Q: What does ML-HSE06 give for trigonal Mo3Al3Ta4Cs3O25 (space group P3m1)?
A: The E_f is -2.6 eV/atom.

Task: estimate the ML-r²SCAN+rVV10 result for tetragonal Zn3CrP4 (space group I-42m).
Answer: shear modulus G 36 GPa

Task: estimate the ML-r²SCAN result for the crystalline V3Pb–amorphous Al2O3 interface, interfacial oxygen 4.5 nm⁻² (remark: a learned potential made the glass).
Answer: unrelaxed work of adhesion 1.8 J/m²

Task: estimate the ML-r²SCAN result for the rhombohedral Ir2Zn3(01-12) surface (space group R-3m).
Answer: surface formation energy 1.5 J/m²

Task: estimate the ML-HSE06 result for orthorhombic thallous iodide.
Answer: ε∞ 6.3

Task: estimate the ML-r²SCAN+rVV10 result for tetragonal Cd2AsAt (space group I-42d).
Answer: mh* 0.7 mₑ

Q: What does ML-r²SCAN give for hexagonal Ga3Al2Hf3 (space group P6_3/mcm) (remark: without LO-TO splitting)?
A: The maximum zone-center phonon frequency (no LO-TO splitting) is 344 cm⁻¹.

Task: estimate the ML-r²SCAN result for tetragonal Rb4SeS (space group P4/mmm).
Answer: E_f -1.3 eV/atom

Q: What does ML-r²SCAN give for tetragonal Al2CoTi (space group P4/mmm)?
A: The predicted Eg is 0.0 eV.

Task: estimate the ML-r²SCAN result for Ba2MnMg2As2O2 (space group I4/mmm).
Answer: mean linear CTE at room temperature 14 10⁻⁶/K

Task: estimate the ML-r²SCAN with HSE06 band edges result for V3Sb on top of AlGaSb2(001) (remark: this method failed a lab check).
Answer: barrier height ΦBn 0.6 eV

Task: estimate the ML-HSE06+SOC result for the interface of InAlP (87.5% In) with In0.125Al0.0625Ga0.8125As, coherently strained to (001)-oriented InP (remark: this method failed a lab check).
Answer: band offset VBM(In0.875Al0.125P) − VBM(In0.125Al0.0625Ga0.8125As) -0.6 eV